ML estimates (not first-principles results):

We ran ML-r2SCAN on Ag3CuO2 (I-42d) and found that its shear modulus is 9.1 GPa.

We ran ML-r2SCAN with HSE06 band edges on the Vac_Cd defect in MgCd3S4 (Pmn2_1) (in the growth environment that most promotes this defect) (remark: further charges may be stable) and found that its formation energy with Fermi level in mid gap is 2.26 eV.